Machine-learning estimates, not calculations

We ran ML-predicted HSE on an Au substitutional on Si complexed with a vacant Si site in 4H-CSi [P63mc] and found that its binding energy (positive if they attract) (Fermi level at the conduction band's bottom) is -1.58 eV.
When an Ag substitutional on Hf complexed with a Sr substitutional on Hf in monoclinic HfO2 [P21/c] is calculated with ML-HSE, the binding energy (positive if they attract) (Ag_Hf(-1) + Sr_Hf(-1) → Ag_Hf–Sr_Hf(-2)) is 1.1 eV.
When As on a lattice site complexed with Mg on a lattice site in Si is calculated with ML-estimated HSE (remark: shallow levels aren't counted), the transition level above valence band (+1/0) is 0.16 eV.
We ran ML-HSE on an Al substitutional on Zr complexed with a Mg substitutional on Zr in O4SiZr [I41/amd] and found that its binding energy (positive if they attract) (Al_Zr(-1) + Mg_Zr(0) → Al_Zr–Mg_Zr(-1)) is 0.82 eV.
When Re on In's site next to W on Ga's site in InGaZnO4 [P2/m] (an ordered alloy) is calculated with estimated HSE, the binding energy (positive if they attract) (Re_In(+1) + W_Ga(+2) → Re_In–W_Ga(+3)) is -0.27 eV.
We ran ML-HSE on an Al antisite on the N site complexed with a C substitutional on N in AlN (aluminum nitride) and found that its binding energy (positive if they attract) (Al_N(+4) + C_N(0) → Al_N–C_N(+4)) is 1.97 eV.
We ran surrogate HSE on a vacant N site complexed with a Ga interstitial in GaN (gallium nitride) (remark: shallow levels aren't counted) and found that its transition level above valence band (+1/0) is 2.59 eV.
When a Sr substitutional on Hf complexed with a Fe interstitial defect in HfZrO4 (hafnium zirconium oxide) [Pc] (modeled as an ordered alloy) is calculated with ML-predicted HSE (remark: shallow levels aren't counted), the transition level above valence band (-3/-4) is 5.47 eV.
We ran ML-predicted HSE on a Si substitutional on Al complexed with a Co interstitial defect in alpha-Al2O3 [R-3c] (remark: shallow levels aren't counted) and found that its transition level above valence band (+4/+3) is 0.58 eV.
When interstitial B (B_{i}) diffusion in fluorite-type CaF2 (q=+1) is calculated with estimated r²SCAN, the migration barrier is 0.96 eV.
We ran ML-estimated HSE on an As substitutional on O complexed with a F substitutional on O in monoclinic Ga2O3 and found that its binding energy (positive if they attract) (As_O(0) + F_O(+1) → As_O–F_O(+1)) is 0.23 eV.
We ran ML-HSE on a vacancy of O next to interstitial N in monoclinic ZrO2 [P21/c] (remark: shallow levels aren't counted) and found that its transition level below conduction band (+3/+1) is 3.43 eV.
We ran ML-estimated HSE on an As substitutional on O complexed with a Sc substitutional on Si in alpha-quartz O2Si and found that its binding energy (positive if they attract) (Fermi level at the valence band's top) is 5.63 eV.
When Sn on Ge's site next to Ti on Ge's site in rutile GeO2 [P42/mnm] is calculated with ML-HSE, the binding energy (positive if they attract) (Sn_Ge(0) + Ti_Ge(0) → Sn_Ge–Ti_Ge(0)) is 0.01 eV.